Estimates, from a fitted model

For each compound: ML-estimated Debye temperature [K]; ML-estimated bulk modulus B [GPa]
YNi3.32B1.68 is 482 168
GeSe4SrTl2 [#40] is 155 27.2
CdSeO4 is 308 63
Ni5Ga2As3 is 304 136
Fe3PtSi is 334 182
MgCoS2 is 358 69
Sm4IrAu is 173 69
Tl0.9Cs0.1I is 101 15.7
Cr1.81Fe0.19SnC [#194] is 390 146
NaScHP2BiO9 is 416 72
YNi2B2N is 508 197
HoBa0.86Mo0.14O3 is 368 120
GdIr2Sb2 is 214 133
Co7B3 is 545 251
Zr4Zn2O is 317 133
VCdCo2 is 350 166
PdTaSe is 216 130
Zr0.85Sn0.15 [#194] is 268 99
Sr2CuTe0.25W0.75O6 is 373 136
Co3Sb2 is 321 130
Bi5WO10 is 239 72
HFeS2 is 281 39.6
Yb2Au3Br2 is 138 54
Li0.3Mg5.7 [#194] is 401 34.4
Fe0.36Ni0.64 is 446 178
Mn0.22Br0.78 [#229] is 136 13.6
CaSnPt is 219 91
Cr0.62Os1.38As is 305 220
Os6Au is 392 344
Ba7Mg3 is 135 12.2
FeS0.95Se0.05 [#129] is 267 42.6
YGa4Au is 277 87